Q: What does ML-r2SCAN+rVV10 give for a Pd(001)/ThO2(111) (fluorite structure) stack (remark: this method failed a lab check)?
A: The W_sep is 1.37 J/m2.

Task: estimate the ML-r2SCAN+rVV10 result for a Ga(010)/YF3(010) (β-YF3 structure) stack (remark: this method failed a lab check).
Answer: W_sep 0.24 J/m2

Q: What does ML-r2SCAN+rVV10 give for In(101) on B-ended ScB2(11−21) (aluminium diboride structure) (remark: this method failed a lab check)?
A: The W_sep is 1.95 J/m2.

Task: estimate the ML-r2SCAN+rVV10 result for Pt(001) on B-ended MoB2(0001) (rhombohedral MoB2 structure) (remark: this method failed a lab check).
Answer: W_sep 4.30 J/m2

Q: What does ML-r2SCAN+rVV10 give for an Os(0001)/SiO2(100) (rutile structure) stack (remark: this method failed a lab check)?
A: The W_sep is 0.45 J/m2.

Q: What does ML-r2SCAN+rVV10 give for a La(111)/LiTaO3(10−10) (lithium niobate structure) stack (remark: this method failed a lab check)?
A: The W_sep is 1.76 J/m2.

Task: estimate the ML-r2SCAN+rVV10 result for a CuPd(110)/Ta2C(0001) (anti-CdI2 structure) stack (remark: this method failed a lab check).
Answer: W_sep 4.92 J/m2

Q: What does ML-r2SCAN+rVV10 give for an Au(001)/YB6(111) (calcium hexaboride structure) stack (remark: this method failed a lab check)?
A: The W_sep is 1.89 J/m2.

Task: estimate the ML-r2SCAN+rVV10 result for a Sn(100)/BeAl2O4(101) (olivine structure) stack (remark: this method failed a lab check).
Answer: W_sep 0.63 J/m2

Task: estimate the ML-r2SCAN+rVV10 result for a Cu(001)/CaF2(110) (fluorite structure) stack (remark: this method failed a lab check).
Answer: W_sep 0.53 J/m2

Task: estimate the ML-r2SCAN+rVV10 result for an Au(001)/Bi2O3(−101) (bismite structure) stack (remark: this method failed a lab check).
Answer: W_sep 0.71 J/m2

Task: estimate the ML-r2SCAN+rVV10 result for a Cr(110)/Sr-terminated SrSnO3(010) (orthorhombic perovskite structure) stack (remark: this method failed a lab check).
Answer: W_sep 1.22 J/m2